Estimated by a model fitted to DFT

## monoclinic HfO2, nearest-neighbour pair of substitutional As on the Hf site and Sc occupying one Hf site
ML-predicted HSE06 results
association energy for As_Hf(+1) + Sc_Hf(0) → As_Hf–Sc_Hf(+1): 0.31 eV

## 4H-SiC, first-neighbour pair formed by the Cl-on-C substitution and Ti substituting for Si
estimated HSE06 results
binding energy for Cl_C(+3) + Ti_Si(0) → Cl_C–Ti_Si(+3): 0.95 eV